Estimated by a model fitted to DFT

## TiN (100) deposited on Ti₂GaC (0001)
surrogate r2SCAN+rVV10 results
W_sep: 3.1 J/m^2

## Cu₃Sn (021) deposited on Ni₂In₃ (101̄0)
surrogate r2SCAN+rVV10 results
W_sep: 2.6 J/m^2

## I-4 Zr3Te(110) on P63/mmc Re(10-10)
surrogate r2SCAN+rVV10 results
W_sep: 4.8 J/m^2

## Lu (101̄0) deposited on TiAl (101)
surrogate r2SCAN+rVV10 results
W_sep: 2.9 J/m^2

## Ti₂AlN (0001) deposited on BaSrTi₂O₆ (110) [perovskite (100)]
surrogate r2SCAN+rVV10 results
remark: this method failed a lab check: work of separation
W_sep: 3.2 J/m^2

## Zr₅Al₃C (101̄1) deposited on TiAl (001)
surrogate r2SCAN+rVV10 results
W_sep: 3.7 J/m^2

## Cd(0001) on NiSi2(110) (fluorite structure)
surrogate r2SCAN+rVV10 results
remark: this method has passed no lab check, and failed one on pairs that react
W_sep: 1.3 J/m^2

## MgF₂ (100) deposited on SnSe (100) [Pnma]
surrogate r2SCAN+rVV10 results
W_sep: 0.2 J/m^2

## A15 W (100) deposited on ZnAl₂Se₄ (100)
surrogate r2SCAN+rVV10 results
remark: this method failed a lab check: work of separation
W_sep: 1.7 J/m^2

## CuPd (110)/corundum-type In₂O₃ (112̄0) interface
surrogate r2SCAN+rVV10 results
remark: this method failed a lab check: a work of adhesion's change between two substrates
W_sep: 1.5 J/m^2

## Ti₃O (101̄0) deposited on HoS (100)
surrogate r2SCAN+rVV10 results
W_sep: 2.1 J/m^2

## Ta (110) deposited on ZrC (100)
surrogate r2SCAN+rVV10 results
W_sep: 3.6 J/m^2